A fitted model's guesses (not simulated directly):

ML-r2SCAN+rVV10 run on I-42m Cu2ZnGeTe4(001) with an I4/mmm ZrAl3(001) overlayer (remark: this method failed a lab check) finished: interfacial work of separation = 1.65 J/m²